Task: estimate the ML-DFT-HSE06 result for a substitutional Sb impurity at the Ga site (SbGa) in SrGaAlS4 in P4/nbm, No. 125 (remark: further charges may be stable).
Answer: trap level E_t − E_v (0/+) 1.6 eV

Q: What does ML-DFT-HSE06 give for Br on Se's site in LaCuSe2 in P21/c (remark: further charges may be stable)?
A: The trap level E_t − E_v (0/+) is 1.7 eV.